{"formula": "Ta2B2C", "sg": "R-3m", "case": "(0001) surface", "xc": "ML-DFT (r2SCAN)", "work function Φ [eV]": 5.77}
{"formula": "(10-1)-oriented monoclinic V₂N₃ surface", "sg": "P2₁/m", "xc": "ML-DFT (r2SCAN)", "work function Φ [eV]": 5.25}
{"formula": "(100)-oriented orthorhombic ZnMo₂O₄ surface", "sg": "Ima2", "xc": "ML-DFT (r2SCAN)", "work function Φ [eV]": 4.07}
{"formula": "Fe3Ga4", "sg": "Immm", "case": "(010) surface", "xc": "ML-DFT (r2SCAN)", "work function Φ [eV]": 4.60}